Machine-learning estimates for materials that may not exist

glassy Al0.74Si0.26OxNy (N/(N+O) = 0.2) by ML-r2SCAN+rVV10 (remark: a learned potential made the glass) → mass density (ρ) 3.01 g/cm^3
ZnSe(110)/Hf2Si interface by ML-r2SCAN → specific interfacial energy 0.54 J/m2
glassy As9Bi20Se71 by ML-r2SCAN with HSE06's shift (remark: a learned potential made the glass; this method failed a lab check) → estimated E_Tauc 1.26 eV
Ag3F7Hf in Cm, monoclinic, Se_F by ML-r2SCAN with HSE06 band edges (remark: further charges may be stable) → transition level ε(0/−1) measured from the VBM 1.98 eV
KNa2Ta3Al2O12 in P-62m by ML-r2SCAN → εs 40.6
As2MgSn in I-42d, tetragonal by ML-HSEsol → εs 11.4
Bi2Rb5Te8Tl5 in P2, monoclinic, Te_Bi by ML-r2SCAN+rVV10 with HSE06 band edges (remark: further charges may be stable) → transition level ε(+1/0) measured from the VBM 0.48 eV
GaPt6Tb in R-3m, rhombohedral by ML-r2SCAN (remark: 4f levels left out) → estimated VBM–CBM gap 0.00 eV
Eu2O2Te in I4/mmm by ML-r2SCAN → enthalpy of formation -2.76 eV per atom
amorphous Zn61Mg19Ga10In10 oxide by ML-r2SCAN (remark: a learned potential made the glass) → low-frequency dielectric constant 12.1
Cl2IRb3 in Immm, orthorhombic by ML-r2SCAN+rVV10 → hole eff. mass 2.45 m0
Pb2As2Se7 in C2 by ML-r2SCAN+rVV10 → estimated VBM–CBM gap 1.15 eV